Values estimated by a neural network for real and hypothetical materials (not simulated directly):

GaP(110)/ZnWO4(110) interface, lattice match 2
functional: ML-r²SCAN+rVV10 with HSE06 band edges
ΔEv (GaP relative to ZnWO4): 2.9 eV

Gd2 O11 Ti4 (#15)
functional: ML-HSE06
predicted energy band gap: 4.9 eV

Ga(010)–monolayer WSi2N4 interface
functional: ML-r²SCAN+rVV10 with HSE06 band edges
remark: this method failed a lab check
Schottky barrier to the conduction band: 1.4 eV

Hf6 La1 Li3 N12 Sc2 (#35)
functional: ML-r2SCAN
predicted energy band gap: 0.7 eV

Cu1 Ni4 Si3 Y2 (#115)
functional: ML-r2SCAN
shear modulus of elasticity: 54 GPa

Na1 O7 P2 Y1 (#4)
functional: ML-PBEsol
remark: without LO-TO splitting
highest-frequency Γ mode without LO–TO splitting: 1194 cm⁻¹

amorphous Ta87Co8Al5 oxide
functional: ML-r²SCAN+rVV10
remark: a learned potential made the glass
energy of formation from the elements: -3.0 eV/atom

amorphous Al2O3 with an Ir3Zr overlayer
functional: ML-r2SCAN
remark: a learned potential made the glass
ideal work of separation with unrelaxed surfaces: 2.3 J/m2

InxGa1−xAs (x = 0.3125)/GaAs1−xPx (x = 0.125) heterojunction grown on GaAs0.875P0.125(110)
functional: ML-HSE06 with spin–orbit coupling
remark: this method failed a lab check
ΔEv (In0.3125Ga0.6875As relative to GaAs0.875P0.125): 0.3 eV

BiSb7Te12 (C2/m), Au on Sb's site, in the growth that favours it most
functional: ML-r²SCAN+rVV10 with HSE06 band edges
remark: further charges may be stable
energy of defect formation with the Fermi level at the gap centre: 0.3 eV

Ce1 Hf3 O8 (#2)
functional: ML-r2SCAN
static relative permittivity: 23

β-(AlxGa1−x)2O3 (x = 0.625)/β-Al1.25In0.5Ga0.25O3 heterojunction grown on β-Al0.75Ga1.25O3(010)
functional: an ML model of a dielectric-dependent hybrid with spin–orbit coupling
remark: this method failed a lab check
ΔEc (β-Al1.25In0.5Ga0.25O3 relative to β-Al1.25Ga0.75O3): -1.0 eV

Ca5 Mn8 O24 Sr3(010) surface (#26)
functional: ML-r2SCAN
surface energy γ: 1.3 J/m2

Si0.53125Ge0.46875/In0.1875Al0.8125As0.9375P0.0625 on Si0.125Ge0.875(001)
functional: ML-HSE06 with spin–orbit coupling
remark: this method failed a lab check
ΔEv (Si0.53125Ge0.46875 relative to In0.1875Al0.8125As0.9375P0.0625): 0.6 eV

hexagonal C(0001) on RbHoS2(10-14)
functional: ML-r²SCAN+rVV10 with HSE06 band edges
remark: this method failed a lab check; 4f levels left out
Schottky barrier to the conduction band: 2.4 eV

Cu7 Nb3 S6 Sc8 Te14 (#12), point defect Mg_Cu
functional: an ML model of the study of a defect (r²SCAN, against HSE06's band edges)
remark: further charges may be stable
E_form (mid-gap Fermi level, growth conditions favoring the defect): 1.1 eV

amorphous GeO2/Nb2O5-doped TiO2 (13.5 mol% GeO2 and 4.2 mol% Nb2O5)
functional: ML-r²SCAN with HSE06's shift
remark: a learned potential made the glass; this method failed a lab check
predicted Tauc gap: 4.1 eV

Ag(001)/rock salt-structured NaF(001) stack
functional: ML-r²SCAN+rVV10 with HSE06 band edges
Schottky barrier to the conduction band: 4.0 eV

Mg1 O5 Te2 (#60), point defect C_O, growth conditions giving the lowest defect formation energy
functional: ML-r²SCAN with HSE06 band edges
remark: further charges may be stable
energy of defect formation with the Fermi level at the gap centre: 5.8 eV

LuNbO4 (P2/c), Mg on Lu's site
functional: an ML model of the study of a defect (r²SCAN, against HSE06's band edges, with one trapped carrier's self-interaction removed)
remark: further charges may be stable
E_form (mid-gap Fermi level, growth conditions favoring the defect): 0.6 eV

diamond(111) contacted by Ni5Ga3
functional: ML-r²SCAN with HSE06 band edges
remark: this method failed a lab check
Schottky barrier to the conduction band: 4.3 eV

In0.625Al0.25Ga0.125As/GaAs1−xPx (x = 0.4375) heterojunction grown on GaAs(001)
functional: ML-HSE06 with spin–orbit coupling
remark: this method failed a lab check
ΔEv (In0.625Al0.25Ga0.125As relative to GaAs0.5625P0.4375): 0.2 eV

B1 Cu2 In1 S4 (#82), point defect V_Cu, growth conditions giving the lowest defect formation energy
functional: ML-r²SCAN with HSE06 band edges
remark: further charges may be stable
energy of defect formation with the Fermi level at the gap centre: -0.4 eV

Mg1 Na2 S2 Sc2 Te9 (#12)
functional: ML-r²SCAN+rVV10
mh: 0.5 mₑ